Compound  Theory  Remark  n-SBH [eV]
1L-MoSe2 on a NiSi2(111) electrode  ML-r2SCAN+rVV10 with HSE06 band edges  this method failed a lab check  0.70
1L-MoS2 on an IrTe2 electrode  ML-r2SCAN+rVV10 with HSE06 band edges  this method failed a lab check  0.79
1L-TiS3 on an Al(100) electrode  ML-r2SCAN+rVV10 with HSE06 band edges  this method failed a lab check  0.10
1L-GaS on a Fe(110) electrode  ML-r2SCAN+rVV10 with HSE06 band edges  this method failed a lab check  0.74
1L-α-In2Se3 (octahedral In down) on a Sn(101) electrode  ML-r2SCAN+rVV10 with HSE06 band edges  this method failed a lab check  -0.46
1L-MoTe2 on a Ga(010) electrode  ML-r2SCAN+rVV10 with HSE06 band edges  this method failed a lab check  0.55
1L-BiOCl on a Rh(100) electrode  ML-r2SCAN+rVV10 with HSE06 band edges  this method failed a lab check  -0.17
1L-PtSe2 on a Td-MoTe2 electrode  ML-r2SCAN+rVV10 with HSE06 band edges  this method failed a lab check  0.81
1L-InSe on an In(001) electrode  ML-r2SCAN+rVV10 with HSE06 band edges  this method failed a lab check  0.14
1L-WSSe (Se side down) on a HfN(100) electrode  ML-r2SCAN+rVV10 with HSE06 band edges  this method failed a lab check  0.36
1L-Sb2Te3 on a Ti(10-10) electrode  ML-r2SCAN+rVV10 with HSE06 band edges  this method failed a lab check  -0.06
1L-ZrS2 on an Au(111) electrode  ML-r2SCAN+rVV10 with HSE06 band edges  this method failed a lab check  0.33